Output of a DFT surrogate for real and hypothetical materials (not calculations)

With ML-HSE06+SOC, we obtain for the InAlP (In fraction 0.75)/In0.0625Al0.625Ga0.3125As0.6875Sb0.3125 heterojunction, strained to InP (110) (remark: this method failed a lab check) a CBM of the second layer relative to the first layer of 0.36 eV.
Calculations on GaAs/In0.5625Al0.1875Ga0.25As on AlAs0.875Sb0.125(001) with ML-HSE06+SOC (remark: this method failed a lab check) yield a CBM of the second layer relative to the first layer of -0.19 eV.
With ML-HSE06+SOC, we obtain for the GaAsSb (Sb fraction 0.5)/In0.4375Al0.5Ga0.0625As heterojunction, strained to GaAs (001) (remark: this method failed a lab check) a CBM of the second layer relative to the first layer of -0.08 eV.
Calculations on the In0.1875Al0.6875Ga0.125N/AlGaN (Al fraction 0.1875) heterojunction, strained to GaN (10−10) with ML-HSE06+SOC (remark: this method failed a lab check) yield a CBM of the second layer relative to the first layer of 0.00 eV.